Machine-learning estimates for known or invented materials:

non-crystalline (P2O5)0.667(HfO2)0.333
functional: ML-r²SCAN+rVV10
remark: a learned potential made the glass
Young modulus: 61 GPa

rhombohedral RbErO2(10-14) contacted by trigonal Sb2Te(0001)
functional: ML-r²SCAN+rVV10 with HSE06 band edges
remark: this method failed a lab check; 4f levels left out
n-type barrier height: 3.85 eV